These notes report only estimates from a machine-learned model of what the named methods would give, not calculations or measurements. Some random noise has been added.

According to surrogate r²SCAN, the segregation energy (energy change on moving the dopant from inside the semiconductor to its most stable interface site) for gallium occupying one Si site at the Si (110) face beneath a layer of ScGe (remark: an idealized interface) equals about -1.07 eV.
The predicted relaxed work of separation (impurity left on the energetically preferred surface) for Cu (111) bonded to Ta-ended Ta2N (0001) (ε-Fe2N structure) with 1/4 ML of silicon in between (remark: this method has passed no lab check, and failed one on pairs that react), using surrogate r2SCAN+rVV10, is 3.3 J/m^2.
For a defect pair of a Sc-for-Ti substitution and a Se-for-O substitution (Sc_Ti–Se_O) in rutile (TiO2), the E_bind (neutral pair from neutral constituents, positive = bound) at the surrogate HSE level of theory is 0.5 eV.
At the surrogate r²SCAN level, the segregation energy (negative when the best interface site is more stable than a site inside the semiconductor) for a single bismuth atom replacing Ge at the boundary between Ge (100) and a film of Pt3Si (remark: an idealized interface) is -1.7 eV.
At the surrogate HSE level, the binding energy for the 1NN complex of bismuth substituting for S with substitutional palladium on the Mo site in MoS2 monolayer (remark: all defects neutral) is about 1.7 eV.
